# Predictions of a model fitted to DFT for known or invented materials (not simulated directly)

With ML-r²SCAN, we obtain for Ba3PaNb5O18 in P321, trigonal an electronic contribution to the dielectric constant of 4.2.

Calculations on crystalline AlOs in contact with a-Al2O3 with ML-r²SCAN (remark: a learned potential made the glass; this method failed a lab check) yield a gate electrode EWF of 4.4 eV.

With ML-r2SCAN+rVV10 with HSE06 band edges, we obtain for monolayer GeS on Rh(111) (remark: this method failed a lab check) an electron barrier height of 0.9 eV.

Calculations on LaOBr (001)/BeF2 (10-11) with ML-r2SCAN+rVV10 (remark: this method failed a lab check) yield a work of separation per unit area of 0.3 J/m^2.

Calculations on ZnCO3 (10-14)/cubic CdS (111)B, lattice match 3 with ML-r2SCAN+rVV10 (remark: this method failed a lab check) yield a work of separation per unit area of 0.6 J/m^2.

Calculations on amorphous Y0.8Al0.2O1.5 on Si with ML-r2SCAN with hybrid band edges (remark: a learned potential made the glass; this method failed a lab check) yield a CBO (Y0.8Al0.2O1.5 relative to Si) of 1.8 eV.

Calculations on Ca and W on each other's sites in WCa4Ru5 in P4/mmm, tetragonal (charge: 0) with ML-r²SCAN yield a ΔE for site exchange of a nearby atom pair of 1.6 eV.

Calculations on the interface between a-Er0.6La0.4O0.91N0.39 and 4H-SiC with ML-r2SCAN with hybrid band edges (remark: a learned potential made the glass; this method failed a lab check; 4f levels left out) yield a CBO (Er0.6La0.4O0.91N0.39 relative to 4H-SiC) of -0.3 eV.

With ML-r²SCAN, we obtain for CaRh2Ga9 in P6/mmm, hexagonal a bulk modulus B of 87 GPa.

With ML-r²SCAN, we obtain for Ra2La6CuS8O4 in Cm, monoclinic an electronic contribution to the dielectric constant of 6.0.

Calculations on Ti3MnC in I4/mmm with ML-HSE yield a predicted E_g of 0.0 eV.

Calculations on Mn4Nb2O9 in P1, triclinic with ML-HSE yield a predicted E_g of 3.2 eV.

Calculations on the (11-20) surface of InGeAsS in P3m1 with ML-r2SCAN+rVV10 yield a surface energy γ of 0.9 J/m^2.

With ML-r²SCAN, we obtain for Cr3PdP4 in Pm, monoclinic a room-temperature resistivity of 73 μΩ-cm.

With ML-r2SCAN+U, we obtain for Au2NiRhF8 in P4/mbm, tetragonal (remark: without LO-TO splitting) a highest optical phonon frequency at Γ of 571 1/cm.

With ML-r²SCAN, we obtain for CuZn3(211) in Pm-3m, cubic an electron work function of 4.4 eV.

Calculations on Mg replacing Al in AlN in P6_3mc, hexagonal with ML-PBE0 (remark: further charges may be stable) yield a transition level ε(+/0) measured from the VBM of 0.3 eV.

Calculations on Ca5Ag2In in I4/mcm, tetragonal with ML-r²SCAN yield a shear elastic modulus of 15 GPa.

With ML-r2SCAN+rVV10 with HSE06 band edges, we obtain for BiCuS2 (001) on a Ga2AsP (100) [zincblende (110)] substrate a VBO (BiCuS2 relative to Ga2AsP) of -0.7 eV.

Calculations on Ba2SrTe3 in Immm, orthorhombic with ML-r2SCAN and r2SCAN+rVV10 yield a total (electronic + ionic) dielectric constant of 11.

With ML-r2SCAN+rVV10, we obtain for MnTe (10-10)/AlNbO4 (110) (remark: this method failed a lab check) a work of separation per unit area of 0.3 J/m^2.

With ML-r2SCAN+rVV10, we obtain for the neutral Se vacancy in SiSe2 in P2_1/c, monoclinic (Se-rich) an E_form of 2.0 eV.

With ML-r2SCAN+rVV10, we obtain for monolayer h-BN on TiN(100) an unrelaxed separation energy per unit area of 0.4 J/m^2.

With ML-r²SCAN, we obtain for La3Ga in contact with a-Al2O3 (remark: a learned potential made the glass; this method failed a lab check) a gate electrode EWF of 3.4 eV.